Estimates, from a fitted model

# ML-estimated bulk modulus [GPa]; ML-estimated Young modulus [GPa]; ML-estimated Debye temperature θ_D [kelvins]
Bi2RuTe is 64 64 150
Au2C4O4S is 17.4 26 180
Al2Si0.935O5.2F0.8H0.408 is 161 250 810
Cr0.2Re0.8B4 is 291 530 800
Co4Cs2O9 is 38.2 45 240
MgTl3V3CuO11 is 54 64 280
AsCa2CrO3Sc is 94 120 390
Fe1.8Ni1.2P is 174 190 410